Task: estimate the ML-r2SCAN meta-GGA result for melt-quenched amorphous (Si0.6Hf0.27Ti0.13)O2 (remark: a learned potential made the glass).
Answer: static relative permittivity 8